A fitted model's guesses for known or invented materials:

With ML-HSE06 hybrid DFT, we obtain for silver hexafluorotitanate (Ag2TiF6) (P-31m, No. 162) an estimated electronic band gap of 4.20 eV. With ML-HSE06 hybrid DFT, we obtain for C8H8O6Zn (C2/c) an estimated electronic band gap of 4.29 eV.